None of the values below was calculated or measured; each is a machine-learned estimate of what the named method would yield. Some random noise has been added.

For reference, the ML-predicted r2SCAN segregation energy per atom (most stable interface position minus a position inside the semiconductor) for a substitutional In atom at the interface between amorphous Ga2O3 and Si(001) (remark: an idealized interface; a learned potential made the glass) is -0.1 eV.
The solute segregation energy (energy with the dopant at its preferred interface site less that with it in the semiconductor) for Ga at a site normally held by Si at the interface between Lu and Si(110) (remark: an idealized interface), according to ML-predicted r2SCAN, is about -0.7 eV.
Applied to a single N atom replacing Si at the interface between HfRu (relaxed from COD 1538250) and Si(110) (remark: an idealized interface), ML-predicted r2SCAN gives the segregation energy (energy change on moving the dopant from inside the semiconductor to its most stable interface site) as about -3.3 eV.
What does ML-predicted r2SCAN give for the interface segregation energy of the Li (bcc)/Si(111) interface with Zn substituting for Si (remark: an idealized interface)? -1.4 eV.
Estimated interface segregation energy for an extra Cr atom between lattice sites at the buried interface of Hf-covered Si(110) (remark: an idealized interface) (ML-predicted r2SCAN): about -2.41 eV.
In ML-predicted r2SCAN, the solute segregation energy (energy with the dopant at its preferred interface site less that with it in the semiconductor) associated with the Hf_i defect sitting between the Be (hcp) film and the Si(110) surface (remark: an idealized interface) is -3.0 eV.
The segregation energy (final minus initial energy as the dopant leaves the semiconductor interior for the best interface site) for the ZrVSi/Si(001) interface with the Zn interstitial (remark: an idealized interface), according to ML-predicted r2SCAN, is about -0.86 eV.
The predicted segregation energy (energy change on moving the dopant from inside the semiconductor to its most stable interface site) for interstitial Li at the Pd5B2/Si(111) interface (remark: an idealized interface), using ML-predicted r2SCAN, is -0.8 eV.
The ML-predicted r2SCAN number for the dopant segregation energy of C occupying one Si site at the plane of contact between Pt (fcc) and Si(110) (remark: an idealized interface) is about -0.73 eV.
The ML-predicted r2SCAN solute segregation energy (energy with the dopant at its preferred interface site less that with it in the semiconductor) for an interstitial Fe atom where ErAs meets Si(001) (remark: an idealized interface) is -2.35 eV.
